| crystal | space group | case | functional | remark | result |
|---|---|---|---|---|---|
| Al<sub>0.6875</sub>Ga<sub>0.3125</sub>P/AlAs<sub>0.3125</sub>P<sub>0.6875</sub> heterojunction on GaAs(001) | - | - | ML-HSE06+SOC | this method failed a lab check | valence band lineup (first layer measured from the second layer) 0.07 eV |
| a-Si<sub>27.6</sub>Al<sub>6.9</sub>O<sub>65.5</sub> | - | - | ML-r²SCAN | a learned potential made the glass | energy of formation -2.93 eV/atom |
| Y<sub>2</sub>Ir<sub>3</sub>InGa<sub>4</sub> | #115 | - | ML-r²SCAN | - | plasma frequency ω<sub>p</sub> 4.37 eV |
| a-Si<sub>0.5</sub>Sm<sub>0.5</sub>O<sub>1.27</sub>N<sub>0.32</sub>/1L-WS<sub>2</sub> heterojunction | - | - | ML-r2SCAN with hybrid band edges | a learned potential made the glass; this method failed a lab check; 4f levels left out | CBO (insulator minus the semiconductor) 2.54 eV |
| RbSrIn<sub>5</sub>O<sub>9</sub> | #1 | - | ML-r²SCAN | without LO-TO splitting | highest phonon wavenumber at q = 0 (without LO–TO splitting) 632 cm⁻¹ |
| trigonal ZrTe<sub>2</sub>(0001) deposited on cubic ZnS(110) | - | - | ML-r2SCAN+rVV10 | this method failed a lab check | work per unit area to separate the interface into two free surfaces 0.25 J m-2 |
| Ba<sub>2</sub>B<sub>2</sub>O<sub>5</sub> | #14 | - | ML-r2SCANh | - | optical dielectric constant 2.77 |
| La0.5Bi0.5InO3/La0.5Bi0.5ScO3 on LaIn0.5Lu0.5O3(001) | - | - | an ML model of a dielectric-dependent hybrid+SOC | this method failed a lab check | conduction band lineup (second layer measured from the first layer) -0.10 eV |
| Na2ZnGeS4 | Pc | - | ML-r²SCAN | - | optical dielectric constant 4.17 |
| Fm-3m RbI(110) on I41/amd HfSiO4(100) | - | - | ML-r2SCAN+rVV10 with HSE06 band edges | - | valence band lineup (film measured from the substrate) 1.98 eV |
| Fe2TeSe2 | R3m | F on Te's site, in the growth that favours it most | ML-r2SCAN+rVV10 with HSE06 band edges | further charges may be stable | formation energy with the Fermi level at midgap 1.26 eV |
| TiAl(101)/W<sub>2</sub>C(111) (ζ-Fe2N type) interface | - | - | ML-r2SCAN+rVV10 | this method failed a lab check | reversible work per unit area to separate the interface into two free surfaces 3.80 J m-2 |